Approximate values: calculated results with some random noise added.

In the case of the Mn_Ga–Li_i complex in GaN, the binding energy of the complex (isolated defects minus complex) for Mn_Ga^{0} + Li_i^{+1} -> (Mn_Ga-Li_i)^{+1} from approximate r²SCAN is 0.3 eV.
At the approximate r²SCAN level, the binding energy of the complex (isolated defects minus complex) for C_Ga^{+1} + C_Ga^{+2} -> (C_Ga-C_Ga)^{+3} for C on Ga's site next to C on Ga's site in wurtzite GaN (P63mc) is about 1.0 eV.
For the Va_O–Va_Zr complex in baddeleyite (ZrO2) (remark: v_Zr can rearrange into a lower defect), the binding energy of the complex (isolated defects minus complex) for Va_O^{+1} + Va_Zr^{-4} -> (Va_O-Va_Zr)^{-3} expected from approximate PBE0 is 2.0 eV.
With exchange and correlation described by approximate HSE, the binding energy of the complex (isolated defects minus complex) for E_F at midgap for the B_Al–O_N complex in AlN is about 0.91 eV.
Entry for In on Sn's site next to Zn on Sn's site in rutile SnO2 (P42/mnm): approximate r²SCAN binding energy of the complex (isolated defects minus complex) for In_Sn^{-1} + Zn_Sn^{-1} -> (In_Sn-Zn_Sn)^{-2} = -0.2 eV.
For reference, the approximate HSE binding energy of the complex (isolated defects minus complex) for E_F at midgap for Be on C's site next to N on C's site in C (Fd-3m) is 4.3 eV.
Density functional theory with approximate r²SCAN puts the binding energy of the complex (isolated defects minus complex) for Ti_Al^{+1} + Zr_Al^{+1} -> (Ti_Al-Zr_Al)^{+2} for the Ti_Al–Zr_Al complex in α-Al2O3 (No. 167) at -0.6 eV.
The approximate PBE0 value of the binding energy of the complex (isolated defects minus complex) for Al_Hf^{-1} + Va_O^{0} -> (Al_Hf-Va_O)^{-1} for the Al_Hf–Va_O complex in m-HfO2 is -0.24 eV.
For Ga on Al's site next to Mg on Al's site in α-Al2O3 (R-3c), the binding energy of the complex (isolated defects minus complex) for Ga_Al^{+1} + Mg_Al^{+1} -> (Ga_Al-Mg_Al)^{+2} expected from approximate PBE0 is about 0.05 eV.
If approximate r²SCAN is used for the O_As–Se_As complex in GaAs, the resulting binding energy of the complex (isolated defects minus complex) for O_As^{+1} + Se_As^{+1} -> (O_As-Se_As)^{+2} is about -0.13 eV.
Result for the Mg_Si–S_C complex in 4H-SiC, approximate HSE level, binding energy of the complex (isolated defects minus complex) for E_F at the VBM: 0.6 eV.
